# Learned estimates of DFT results (not first-principles results)

Cs2PtICl3 (space group Amm2) was studied in ML-r2SCAN+rVV10, where its mean electron mass equals 0.92 electron masses.